To the reader: each result here is what a machine-learned model estimates the named functional would give, not a calculation or measurement. Some random noise has been added.

Estimated r2SCAN dopant segregation energy (best interface site relative to the semiconductor interior, negative if the interface is preferred) for the W interstitial placed at the V3Si-on-Si(110) interface (remark: an idealized interface): -2.89 eV.
The estimated r2SCAN result for the best-site segregation energy (interface minus semiconductor interior) of NbCr2 (relaxed from COD 1524739) on Si(001) with As on the Si sublattice at the interface (remark: an idealized interface) is -0.9 eV.
Checked the estimated r2SCAN dopant segregation energy (best interface site relative to the semiconductor interior, negative if the interface is preferred) for the TaV2/Si(110) heterointerface hosting interstitial H (remark: an idealized interface) and got -1.6 eV.
[estimated r2SCAN] The segregation energy (energy change on moving the dopant from inside the semiconductor to its most stable interface site) for a single Mo interstitial located at the Si(001)/Hf5Ga3 (relaxed from COD 1523286) boundary (remark: an idealized interface) is -2.98 eV.
Here the dopant segregation energy for a single N interstitial located at the SiGe(110)/Co boundary (remark: an idealized interface) is given by estimated r2SCAN as -1.07 eV.
The segregation energy (best interface site versus semiconductor bulk, negative values favour pile-up) for Ta at an interstitial site at the Si(111) face beneath a layer of YGe (CrB type) (remark: an idealized interface), according to estimated r2SCAN, is -1.1 eV.
The entry for interstitial Ti at an interface site in the amorphous SnO2/Si(001) stack (remark: an idealized interface; a learned potential made the glass) records the estimated r2SCAN solute segregation energy (energy with the dopant at its preferred interface site less that with it in the semiconductor) as -2.84 eV.
Note on one Ta atom in an interstitial position sitting between the BaSi (relaxed from COD 2311051) film and the Si(001) surface (remark: an idealized interface): interface segregation energy (lowest-energy interface site minus semiconductor bulk site) with estimated r2SCAN is -1.1 eV.
Question: For vanadium at an interstitial site at the Ge(001) face beneath a layer of Ag (remark: an idealized interface), what is the minimum segregation energy (interface minus semiconductor interior, at the most favourable site) in estimated r2SCAN? Answer: about -2.1 eV.
Here the segregation energy (negative when the best interface site is more stable than a site inside the semiconductor) for ZrW2 on Si(111) with interstitial Li at the interface (remark: an idealized interface) is given by estimated r2SCAN as -0.1 eV.
According to estimated r2SCAN, the dopant segregation energy (positive if the dopant prefers the semiconductor interior to every interface site) for Mn5Ge3 on SiGe(110) with an extra Au atom between lattice sites at the interface (remark: an idealized interface) equals about -3.19 eV.
Result for Pt at an interstitial site at the Re/Si(111) interface (remark: an idealized interface), estimated r2SCAN level, interfacial segregation energy (energy at the preferred interface site, taking the semiconductor interior as zero): -2.9 eV.
Density functional theory with estimated r2SCAN puts the interfacial dopant segregation energy for the Cu interstitial at an interface site in the YRh5 (relaxed from COD 1523668)/Si(110) stack (remark: an idealized interface) at -1.0 eV.
Estimated r2SCAN predicts the segregation energy per atom (most stable interface position minus a position inside the semiconductor) for Na at an interstitial site at the plane of contact between PdBi2 and SiGe(110) (remark: an idealized interface) to be -1.41 eV.
In this work, the segregation energy (energy change on moving the dopant from inside the semiconductor to its most stable interface site) for In at a site normally held by Ge sitting between the Ni2Si film and the Ge(111) surface (remark: an idealized interface) at the estimated r2SCAN level is -1.25 eV.
